Machine-learning estimates, not calculations

Formula	System	Theory	Result
wurtzite AlN	Sr on the Al site beside Si at an Al site	ML-estimated HSE06	neutral-state association energy 5.15 eV
4H-SiC	1NN complex of As occupying one C site with As on the Si sublattice	estimated HSE06	fixed-charge binding energy (q = +1) -0.01 eV
wurtzite GaN	complex of bromine at a nitrogen site and yttrium substituting for gallium	estimated HSE06	binding energy in the neutral charge state 0.09 eV
α-Al2O3	Na_Al substitutional defect as a nearest neighbour of the C_Al substitutional defect	ML-predicted HSE06	binding energy (positive if they attract) (C_Al(+2) + Na_Al(+1) → C_Al–Na_Al(+3)) 0.98 eV
α-quartz SiO2	N substituting for O directly beside substitutional Ca on the Si site	estimated HSE06	association energy for Ca_Si(+1) + N_O(+1) → Ca_Si–N_O(+2) 3.93 eV
bulk hexagonal BN	substitutional F on the N site with B substituting for N as its nearest neighbour	surrogate HSE06	fixed-charge binding energy for B_N(0) + F_N(+1) → B_N–F_N(+1) 2 eV
polar orthorhombic HfO2	Lu substituting for Hf paired with substitutional P on the Hf sublattice	surrogate HSE06	charge-conserving binding energy for Lu_Hf(-1) + P_Hf(-3) → Lu_Hf–P_Hf(-4) -0.14 eV